Calculated results with some random noise added

Calculations on a complex of niobium on the hafnium site and the oxygen vacancy in baddeleyite-type HfO2 with approximate HSE06 yield a binding energy of the complex formed via Nb_Hf(0) + v_O(0) → Nb_Hf–v_O(0) of 0.54 eV.